# Neural-network predictions for materials that may not exist

With ML-r2SCAN, we obtain for LiMn2Te4 (Imma) a plasma frequency of 2.8 eV.
Calculations on MoRh2Ir (Cmcm) with ML-r2SCAN yield a plasma frequency of 4.9 eV.
With ML-r2SCAN, we obtain for Sc$_5$Si$_4$N$_5$ (P4/mmm) a plasma frequency of 3.9 eV.
Calculations on CrCo$_2$Pt$_5$ (C2/m) with ML-r2SCAN yield a plasma frequency of 3.9 eV.
Calculations on BiFeOTe2 (P1) with ML-r2SCAN yield a plasma frequency of 1.2 eV.
Calculations on Zn2ScAu5 (Pbam) with ML-r2SCAN yield a plasma frequency of 5.4 eV.
Calculations on Y$_6$AlSe$_2$S$_3$ (Pmm2) with ML-r2SCAN yield a plasma frequency of 3.4 eV.
Calculations on LaPtGa$_2$Al (Imm2) with ML-r2SCAN yield a plasma frequency of 4.8 eV.
With ML-r2SCAN, we obtain for LaAgGa$_2$ (Cmcm) a plasma frequency of 3.7 eV.
With ML-r2SCAN+rVV10, we obtain for Ge$_5$Te$_6$ (C2/m) a plasma frequency of 3.5 eV.
Calculations on Cu$_2$Re$_2$Ru$_2$Pt$_7$W (I$\bar{4}$m2) with ML-r2SCAN yield a plasma frequency of 3.7 eV.
With ML-r2SCAN, we obtain for Ba$_4$RhPd (P2$_1$/c) a plasma frequency of 1.8 eV.
Calculations on Sr$_6$CaMg$_{12}$Pd$_{11}$ (Cmcm) with ML-r2SCAN yield a plasma frequency of 3.4 eV.
With ML-r2SCAN+rVV10, we obtain for Ca$_2$PdAl (R3m) a plasma frequency of 4.7 eV.
With ML-r2SCAN, we obtain for Ir$_5$CuZn$_6$ (Cmmm) a plasma frequency of 5.5 eV.
Calculations on Fe$_4$InZn$_3$ (Pmmm) with ML-r2SCAN yield a plasma frequency of 4.7 eV.